At the ML-HSE06 level, SrAl2Fe2PdO9 (Cm) shows an ε∞ of 4.62. According to ML-r2SCAN+rVV10, amorphous Ba72P28 oxynitride with 68% N (remark: a learned potential made the glass) has a gravimetric density of 5.03 g cm⁻³. According to ML-r2SCAN, V_Cu^0 in SrGa2Cu (Fm-3m) (in the copper-rich limit) has an E_form of 0.00 eV. According to ML-r2SCAN, NiAg3PtO5 (P-421m) has a shear modulus G of 26.4 GPa.